Estimates for ideal, clean interfaces

P63/mmc Be(0001) on Cmmm Ta5B6(010) / ML-estimated r²SCAN+rVV10 / interfacial work of separation: 4.62 J/m²
Ga(010) on Mo2C(111) (ζ-Fe2N structure) / ML-estimated r²SCAN+rVV10 (remark: this method has passed no lab check, and failed one on pairs that react) / interfacial work of separation: 3.05 J/m²
orthorhombic CoGe2(110) on tetragonal CoSn2(110) / ML-estimated r²SCAN+rVV10 / interfacial work of separation: 2.3 J/m²
monoclinic Pd7Se2(001) on cubic LiCl(100) / ML-estimated r²SCAN+rVV10 (remark: this method failed a lab check: work of separation) / interfacial work of separation: 0.43 J/m²
PbF2(110) (fluorite structure) covered by Pb(001) / ML-estimated r²SCAN+rVV10 (remark: this method failed a lab check: a work of adhesion's change between two substrates) / interfacial work of separation: 0.33 J/m²
orthorhombic GeSe(100) on cubic NaI(100) / ML-estimated r²SCAN+rVV10 / interfacial work of separation: 0.28 J/m²
rhombohedral MgCN2(01-12) on monoclinic TaON(100) / ML-estimated r²SCAN+rVV10 / interfacial work of separation: 0.93 J/m²
cubic ScRh3(111) on tetragonal FePt(001) / ML-estimated r²SCAN+rVV10 / interfacial work of separation: 4.44 J/m²